Estimates for ideal, clean interfaces

formula	theory	remark	work of separation [J/m²]
cubic VTc (111) with an orthorhombic Co2Si (101) overlayer	estimated r²SCAN+rVV10	-	5
TiAl (101) deposited on Nb-ended NbB2 (0001) (aluminium diboride structure)	estimated r²SCAN+rVV10	this method has passed no lab check, and failed one on pairs that react	4.5
cubic Ge (110) with an orthorhombic YSi (111) overlayer	estimated r²SCAN+rVV10	this method failed a lab check: work of separation	2
P4/mmm TiAlN2(110) [rock salt (100)] on Fm-3m Rh(111)	estimated r²SCAN+rVV10	-	3.1
monoclinic TaON (100) with a tetragonal Hf3Ge2 (100) overlayer	estimated r²SCAN+rVV10	this method failed a lab check: work of separation	2.7
cubic LiBr (110) with a rhombohedral RbSmO2 (10-14) overlayer	estimated r²SCAN+rVV10	-	0.6
orthorhombic BaCu2Se2 (101) with a tetragonal VNi3 (112) overlayer	estimated r²SCAN+rVV10	this method failed a lab check: work of separation	2.2
SnSe (010) (Cmcm) with an orthorhombic Cr3C2 (001) overlayer	estimated r²SCAN+rVV10	this method failed a lab check: work of separation	1.9